Estimated by a model fitted to DFT

At the surrogate HSE06 level, substitutional Sb on the Ga site as a nearest neighbour of W on the Ga sublattice in wurtzite GaN (P63mc) (remark: shallow levels aren't counted) shows a charge transition level (+5/+4) below the conduction band minimum of 2.7 eV.
According to ML-estimated HSE06, an In_Ga substitution paired with a Be_i interstitial in monoclinic Ga2O3 has a binding energy (positive if they attract) (In_Ga(0) + Be_i(0) → In_Ga–Be_i(0)) of 0.19 eV.
According to ML-HSE06, a complex of La substituting for B and substitutional Ti on the B sublattice in hexagonal BN (remark: shallow levels aren't counted) has an energy of the +1/0 transition above the valence band top of 3 eV.
According to ML-predicted HSE06, Ag on Hf's site next to Ta on Hf's site in HfO2 (Pca21) (remark: shallow levels aren't counted) has a (-4/-5) level measured from the valence band maximum of 5.68 eV.
According to ML-HSE06, P on Si's site next to Te on C's site in 4H-SiC has a binding energy (positive if they attract) (P_Si(+1) + Te_C(+2) → P_Si–Te_C(+3)) of -1.06 eV.
At the ML-predicted HSE06 level, a complex of one Si atom in place of a host Al atom and a single Nb atom replacing Al at nearest-neighbour separation in alpha-Al2O3 (R-3c) shows a Fermi-level-dependent binding energy at the conduction band's bottom of 0.58 eV.
At the ML-HSE06 level, a complex of Zn substituting for Si and a Si vacancy in beta-Si3N4 (remark: shallow levels aren't counted) shows a -2/-3 level, VBM-referenced of 2.38 eV.
At the ML-HSE06 level, Ti on the Ge site beside S replacing a Ge atom in diamond-cubic Ge shows a binding energy evaluated at the conduction band's bottom of 0.8 eV.
According to estimated HSE06, a nearest-neighbor pair of a Ti_Si substitution and B replacing a Si atom in silicon has a binding energy for B_Si(-1) + Ti_Si(0) → B_Si–Ti_Si(-1) of 0.15 eV.
At the ML-HSE06 level, the nearest-neighbour pair of the Ni_i defect and a single Sb atom replacing Ge in rutile GeO2 (remark: shallow levels aren't counted) shows a depth of the +2/+1 level below the CBM of 1.27 eV.
At the estimated HSE06 level, F on P's site next to Si on In's site in zinc-blende InP (F-43m) shows a complex binding energy for total charge +1 of 0.68 eV.
At the ML-HSE06 level, a nearest-neighbor pair of a H_i interstitial and substitutional Si on the Zr sublattice in monoclinic ZrO2 (P21/c) shows a binding energy of the pair in charge state -1 of 1.48 eV.
At the estimated HSE06 level, a Mn_Zr substitution next to a V_O vacancy in HfZrO4 (Pc) (an ordered alloy) shows a binding energy of the +1 complex of 1.11 eV.
According to surrogate r2SCAN, In on the Ta site paired with a Ta vacancy in rock-salt TaC has a rate-limiting migration barrier of 5 eV.
According to ML-predicted HSE06, substitutional Bi on the C site in the first coordination shell of substitutional Mg on the C site in C (Fd-3m) has a binding energy (positive if they attract) (between neutral defects) of 6.17 eV.
At the estimated HSE06 level, the Zr_W-H_i complex in bulk 2H-WS2 shows a binding energy with pair and constituents neutral of 1.88 eV.